MgAl2SiO6 (C2), Mg on Al's site | ML-r²SCAN with HSE06 band edges (remark: further charges may be stable) | transition level above valence band (0/-1): 1.7 eV
AlxGa1−xN (x = 0.1875)/In0.125Al0.375Ga0.5N grown on Al0.5625Ga0.4375N(0001) | ML-HSE06+SOC (remark: this method failed a lab check) | hole barrier from the first layer into the second: -0.1 eV
Lu3Pd on amorphous HfO2 | ML-r2SCAN (remark: a learned potential made the glass; this method failed a lab check) | effective work function: 3.3 eV
elemental rhodium (No. 225), As as a dilute alloying solute | ML-r2SCAN | heat of solution from its element: -0.2 eV
NaRuCl6 (No. 84) | ML-HSE06 | estimated band gap: 1.9 eV
RbLi9Cu2SnO8 (No. 15) | ML-HSE06 | estimated band gap: 3.5 eV
ordered Mg0.25Cd0.5Zn0.25Se (No. 82), aluminum substitutional on magnesium | ML-r²SCAN+rVV10 with HSE06 band edges (remark: further charges may be stable) | transition level above valence band (+1/0): 2.2 eV
rubidium orthoborate (No. 74) | ML-r²SCAN+rVV10 | hole mass: 5 m_e
ScGa3Sb4 (No. 19) | ML-GW (G0W0@HSE06) | estimated band gap: 0.9 eV
ordered Cd0.75Zn0.25Te (No. 121), tellurium-on-cadmium antisite | ML-r²SCAN+rVV10 with HSE06 band edges (remark: further charges may be stable) | transition level above valence band (0/-1): 1.4 eV
Hg0.6875Zn0.1875Cd0.125S0.0625Te0.9375/CdTe grown on CdTe(001) | ML-HSE06+SOC (remark: this method failed a lab check) | electron barrier from the first layer into the second: 0.8 eV
a-Hf0.39Al0.3Ge0.17In0.14O1.78 | ML-r²SCAN+rVV10 (remark: a learned potential made the glass) | density: 6.6 g/cm³
B32TaN31 (No. 44), (010) surface | ML-r²SCAN+rVV10 | surface energy: 0.2 J/m²
GeAuAl2SiN5 (Cc), (010) surface | ML-r2SCAN | ionization energy: 5.1 eV
Zr3RuO8 (P2), interstitial O, in the growth that favours it most | ML-r²SCAN with HSE06 band edges (remark: further charges may be stable) | formation energy with Fermi level in mid gap: 2.0 eV
Li6VSbS8 (No. 2), temperature: 300 | ML-r2SCAN | mean lattice thermal conductivity with one isotope of each element at 300 K by the Boltzmann equation in r2SCAN: 1.3 W/(m K)